Surrogate-model predictions

estimated r²SCAN+rVV10 gives orthorhombic Li2PdO2(001) on a tetragonal K2PtCl4(201) substrate a work of separation of 0.32 J/m². estimated r²SCAN+rVV10 gives tetragonal Mo2B(001) on a cubic La(100) substrate a work of separation of 2.95 J/m². estimated r²SCAN+rVV10 gives Pm-3m NbIr3(110) on Pm-3m NbO(100) a work of separation of 4.91 J/m². estimated r²SCAN+rVV10 gives tetragonal Pt3Ge(112) on a cubic YIr2(110) substrate a work of separation of 4.5 J/m². estimated r²SCAN+rVV10 gives orthorhombic SrNbO3(100) on an antifluorite Mg2Si(110) substrate (remark: this method failed a lab check: work of separation) a work of separation of 1.43 J/m². estimated r²SCAN+rVV10 predicts that cubic Fe(110) on a hexagonal Zr5Al3C(10-11) substrate has a work of separation of 3.48 J/m². estimated r²SCAN+rVV10 predicts that orthorhombic PdSi(011) on a tetragonal NbPd3(112) substrate has a work of separation of 3.21 J/m². estimated r²SCAN+rVV10 predicts that orthorhombic NbB(001) on a body-centered tetragonal In(110) substrate has a work of separation of 2.3 J/m². estimated r²SCAN+rVV10 predicts that tetragonal Sn(110) on a hexagonal CaIn2P2(0001) substrate (remark: this method failed a lab check: work of separation) has a work of separation of 1.53 J/m². estimated r²SCAN+rVV10 predicts that β′-TaRu(110) on a cubic K2PtCl6(100) substrate (remark: this method failed a lab check: work of separation) has a work of separation of 1.02 J/m². estimated r²SCAN+rVV10 gives TiAl(101)/V-ended A15-structured V3Si(111) (remark: this method has passed no lab check, and failed one on pairs that react) a work of separation of 3.7 J/m². estimated r²SCAN+rVV10 gives Tl(0001)/CuAl2-structured Mo2B(101) (remark: this method has passed no lab check, and failed one on pairs that react) a work of separation of 1.99 J/m². estimated r²SCAN+rVV10 gives hexagonal AuSn(10-10) on a monoclinic Nb6C5(110) substrate a work of separation of 2.42 J/m². estimated r²SCAN+rVV10 gives rhombohedral Sb2Te3(0001) on a cubic HfO2(111) substrate a work of separation of 0.31 J/m². estimated r²SCAN+rVV10 predicts that SnSe(010) (Cmcm) on a hexagonal CaIn2P2(10-10) substrate has a work of separation of 0.52 J/m². estimated r²SCAN+rVV10 gives I4/mmm VNi3(112) on Fm-3m Al(111) a work of separation of 3.99 J/m². estimated r²SCAN+rVV10 gives Ce(111)/rhenium diboride-structured ReB2(11−20) (remark: this method has passed no lab check, and failed one on pairs that react) a work of separation of 4.23 J/m². estimated r²SCAN+rVV10 predicts that Pm-3m PrMg(111) on I4/mcm Mo5Si3(101) has a work of separation of 3.03 J/m². estimated r²SCAN+rVV10 gives fcc Ac(111) on a tetragonal PdHg(111) substrate a work of separation of 2.88 J/m². estimated r²SCAN+rVV10 gives I4/mmm NbGa3(101) on Pnma ZrGe(001) a work of separation of 2.44 J/m². estimated r²SCAN+rVV10 predicts that tetragonal TiAl3(001) on an orthorhombic Bi2TeO5(100) substrate (remark: this method failed a lab check: work of separation) has a work of separation of 2.62 J/m². estimated r²SCAN+rVV10 predicts that cubic ZrRu(110) on an orthorhombic CoGe2(201) substrate has a work of separation of 3.49 J/m². estimated r²SCAN+rVV10 gives hexagonal Ti5Si3(10-10) on a cubic GaP(100) substrate (remark: this method failed a lab check: work of separation) a work of separation of 3.03 J/m². estimated r²SCAN+rVV10 predicts that Co(0001)/C-ended ζ-Fe2N-structured W2C(110) (remark: this method has passed no lab check, and failed one on pairs that react) has a work of separation of 3.54 J/m².